Calculated results with some random noise added

Crystal & Symmetry & System & Functional & Remark & Result \\
\hline
MgO (magnesia) & - & V_Mg-mediated Al_Mg diffusion, q = -1 & approximate r2SCAN & - & 3D migration energy barrier Em 2.44 eV \\
Si & Fd-3m & Pt migration by the interstitial mechanism, diamond-cubic, charge 0 & approximate r2SCAN & - & 3D migration energy barrier Em 0.12 eV \\
Y3Al5O12 & Ia-3d & As migration by the interstitial mechanism, garnet, charge -1 & approximate r2SCAN & In r2SCAN a form with the displaced host atom further from the guest, or the host further rearranged, lies up to 0.4 eV below the lowest compact form; The lowest form's or the saddle's largest moves, in the smaller cell and then in HSE06, add up to over 0.8 Å, so HSE06's value is less sure & 3D migration energy barrier Em 0.85 eV \\
bixbyite yttrium(III) oxide & - & migration of the phosphorus interstitial, q = +5 & approximate r2SCAN & r2SCAN's barrier changed by -0.50 eV from the smaller supercell to the larger, so it may not be converged in the cell's size & 3D migration energy barrier Em 2.67 eV \\
rutile stannic oxide & - & migration of the iron interstitial, q = +2, unpaired electrons: 4 & approximate r2SCAN & In r2SCAN, at the highest saddle, a mostly filled level lies 0.29 eV above the host's conduction edge, so with that method's gap the defect may not hold this charge there & migration energy (Em) parallel to [0 0 1] 0.35 eV \\
rutile titania & - & V_Ti-mediated Mg_Ti diffusion, q = -6 & approximate r2SCAN & 1 of the search's elastic bands or relaxations gave no result, which could hide a lower path; The guest and the vacancy have formal charges of one sign, so they may repel, and be kept together only by the definition & 3D migration energy barrier Em 1.56 eV \\
rutile germanium oxide & - & V_Ge-mediated Ga_Ge diffusion, q = -5 & approximate HSE06 & The guest and the vacancy have formal charges of one sign, so they may repel, and be kept together only by the definition & migration energy (Em) parallel to [1 -1 0] 2.59 eV \\
ZnO & P63mc & Br migration by the interstitial mechanism, wurtzite, charge -1 & approximate r2SCAN & - & 3D migration energy barrier Em 0.85 eV \\